tetragonal CdAu2SnS4 (space group #81), N-for-S substitution (N_{S}) / ML-DD-RSH-CAM (remark: further charges may be stable) / (0/−1) level relative to the valence band maximum 1.30 eV